Learned estimates of DFT results for real and hypothetical materials (not calculations):

Crystal, Space group, Method, me* [m₀]
AlTiSbO₆, "P4₂nm, #102", ML-r²SCAN, 1.39
Mo₅O₁₂, "P2₁3, #198", ML-r²SCAN+U, 14.8
Cs₃AcBi₂O₆, "P3̄m1, #164", ML-r²SCAN+rVV10, 1.19
Se₁₄H₂₆N₂O₈, "C2, #5", ML-r²SCAN+rVV10, 1.34
La₂MoO₄(SeO₃)₂, "C2/c, #15", ML-r²SCAN, 6.6
Rb₂GaNiSn₂F₁₁, "P1̄, #2", ML-r²SCAN, 4.1
strontium nitrate, "Pa3̄, #205", ML-r²SCAN, 10.4
Li₄NiSbO₆, "C2, #5", ML-r²SCAN+U+rVV10, 6.2
BrH4B6PO10(OH)4·H2O, P-1, ML-r²SCAN+rVV10, 0.80
Ra₇Ca₂Mn₃Mo₂O₂₀, "C2/m, #12", ML-r²SCAN+U, 3.4
Li₂IrTe₃O₁₂, "C2/m, #12", ML-r²SCAN, 4.3
Ca₄MgF₁₀, "I4/m, #87", ML-r²SCAN, 0.61
SrZn₁₅V₁₆O₄₈, "P1, #1", ML-r²SCAN+U, 10.2
C₁₂H₁₄N₂O₂S₄, "P2₁/c, #14", ML-r²SCAN+rVV10, 4.4
SiTeO4, I41/a, ML-r²SCAN, 1.37
Zn₂SnSiP₄, "Pmn2₁, #31", ML-r²SCAN, 0.41
Zr2MnVS2N2, P-1, ML-r²SCAN+rVV10, 1.79
CuPOSe, "P4̄2c, #112", ML-r²SCAN, 0.73
RbLi₃U₃Tl₂Cl₁₈, "P3̄1c, #163", ML-r²SCAN+U, 17.0
Ba₇Ge(BO₃)₆, "R3̄, #148", ML-r²SCAN, 0.69
Rb₃TaSe₄, "Pnma, #62", ML-r²SCAN+rVV10, 2.07
BaCuH4, C2/m, ML-r²SCAN, 0.65
Ba₄Ce₆In₂O₁₉, "P1, #1", ML-r²SCAN+U, 48
KAl₅S₈, "P6̄m2, #187", ML-r²SCAN, 0.57